Approximate values from a learned model:

Compound & Space group & Functional & Remark & net magnetic moment μ [μ_B/atom] \\
\hline
Sc₉TmO₂ & P4/mmm & ML-r²SCAN & 4f moments left out & 0.003 \\
Mo3GeC2 & P63/mmc & ML-r²SCAN & - & 0.000 \\